{"compound": "ThMn2GaGe", "space_group": "P-62m", "method": "ML-r²SCAN", "plasma frequency [eV]": 1.90}
{"compound": "AgIr3Zr4", "space_group": "R-3m", "method": "ML-r²SCAN", "plasma frequency [eV]": 3.97}
{"compound": "SnMgLa2O6", "space_group": "R3", "system": "Co_La", "method": "ML-r2SCAN with HSE06 band edges", "remark": "further charges may be stable", "transition level above valence band (0/-1) [eV]": 2.34}
{"compound": "Cu3CO10P2", "space_group": "P2_1/m", "system": "neutral V_P, μ_P at the P-rich limit", "method": "ML-r²SCAN", "formation energy [eV]": 11.30}
{"compound": "Au(100) contact to monolayer antimonene", "method": "ML-r2SCAN+rVV10", "unrelaxed work of separation [J/m²]": 1.07}
{"compound": "CaMnSb2O8", "space_group": "C2/m", "method": "ML-r2SCAN+U", "formation energy [eV/atom]": -1.97}
{"compound": "In3PS3", "space_group": "Cmc21", "method": "ML-r²SCAN", "shear modulus [GPa]": 16.8}
{"compound": "ZnGe2O5", "space_group": "Cmcm", "method": "ML-r²SCAN", "static dielectric constant": 13.5}
{"compound": "amorphous As39Ga8Ge8Se45", "method": "an ML model of a learned potential", "density [g/cm³]": 4.44}
{"compound": "Au2ZrU", "space_group": "P4mm", "system": "U_Zr + Zr_U antisite pair, charge: 0", "method": "ML-r²SCAN", "energy to exchange two nearby atoms [eV]": 0.22}
{"compound": "Fm-3m Pt(100) on Pbam PbZrO3(001)", "method": "ML-r2SCAN+rVV10 with HSE06 band edges", "remark": "this method failed a lab check", "electron barrier [eV]": 1.78}
{"compound": "amorphous Sb71Al29 oxynitride with 27% N", "method": "ML-HSE", "remark": "a learned potential made the glass", "predicted gap with tail states [eV]": 2.81}
{"compound": "junction between InAs and AlSb0.75As0.25, coherently strained to (001)-oriented AlSb", "method": "ML-HSE06 + spin-orbit coupling", "remark": "this method failed a lab check", "electron barrier from the first layer into the second [eV]": 1.23}
{"compound": "Nb3Ir on ZnO(10-10)", "method": "ML-r2SCAN with HSE06 band edges", "remark": "this method failed a lab check", "electron barrier [eV]": -0.13}
{"compound": "SnIn4KTe6", "space_group": "P-3m1", "system": "(10-10) slab", "method": "ML-r²SCAN", "surface energy [J/m2]": 0.27}
{"compound": "Bi8Al2La4Rb", "space_group": "P-3m1", "method": "ML-r²SCAN", "shear modulus [GPa]": 16.0}
{"compound": "Bi4Ga2InSr4", "space_group": "P2_1/m", "method": "ML-r2SCAN+rVV10", "predicted band gap [eV]": 0.00}
{"compound": "junction between In0.75Ga0.25As0.6875P0.3125 and In0.625Al0.125Ga0.25As0.0625P0.9375, coherently strained to (001)-oriented In0.375Al0.625As", "method": "ML-HSE06 + spin-orbit coupling", "remark": "this method failed a lab check", "electron barrier from the first layer into the second [eV]": 0.49}
{"compound": "Ti6MgBa2O6N6", "space_group": "R-3", "system": "V_O", "method": "ML-r2SCAN with HSE06 band edges", "remark": "further charges may be stable", "transition level above valence band (0/-1) [eV]": 2.48}
{"compound": "Fe2Ra", "space_group": "Pnma", "system": "(001) surface", "method": "ML-r²SCAN", "surface energy [J/m2]": 0.27}
{"compound": "Cr2B9P13", "space_group": "Amm2", "method": "ML-r²SCAN", "static dielectric constant": 14.5}
{"compound": "YCuGa", "space_group": "C2/m", "method": "ML-r²SCAN", "predicted band gap [eV]": 0.00}
{"compound": "Sn7Cd7Sr2Sb7P8", "space_group": "P2_1/m", "method": "ML-r2SCAN+rVV10", "remark": "without LO-TO splitting", "highest zone-center phonon [cm-1]": 342}
{"compound": "amorphous Fe65P17Co11B7", "method": "ML-r²SCAN", "remark": "a learned potential made the glass; the modulus is about 15% above a fully relaxed glass's", "Young's modulus [GPa]": 153}
{"compound": "Al", "system": "single gold impurity atom", "method": "ML-r²SCAN", "heat of solution from its element [eV]": -0.47}
{"compound": "BeBaCs2P2O8", "space_group": "P-1", "system": "for T = 300 K", "method": "ML-r²SCAN", "isotopically pure lattice thermal conductivity [W/(m K)]": 0.94}
{"compound": "Pt(001) on OsB2(210) (ruthenium diboride structure)", "method": "ML-r2SCAN+rVV10", "remark": "this method failed a lab check", "work of separation [J/m²]": 4.08}
{"compound": "ZrCuKSeS2", "space_group": "Cmcm", "system": "Sb_S", "method": "ML-HSE", "remark": "further charges may be stable", "transition level above valence band (0/-1) [eV]": 0.37}
{"compound": "NiTe2 contact to monolayer HfSe2", "method": "ML-r2SCAN+rVV10", "unrelaxed work of separation [J/m²]": 0.28}
{"compound": "Pt2Si on ZnTe(001)", "method": "ML-r²SCAN", "interface energy [J/m²]": 1.00}
{"compound": "crystalline Ti3TaN4 on an amorphous SiO2 substrate", "method": "ML-r²SCAN", "remark": "a learned potential made the glass; this method failed a lab check", "effective work function [eV]": 3.48}
{"compound": "2L-Ta2S3", "method": "ML-r2SCAN+rVV10", "remark": "this method failed a lab check", "work of separation [J/m²]": 0.368}